Estimated by a model fitted to DFT

Crystal	Symmetry	System	Functional	Result
m-HfO2	-	first-neighbour pair formed by a vacancy on the Hf sublattice and La occupying one Hf site	ML-estimated HSE06	stabilization energy of the pair in La_Hf(-1) + v_Hf(-4) → La_Hf–v_Hf(-5) -0.21 eV
4H-SiC	P63mc	complex of Br at a C site and a Si_C substitution	ML-predicted HSE06	equilibrium binding energy at the conduction band's bottom -0.04 eV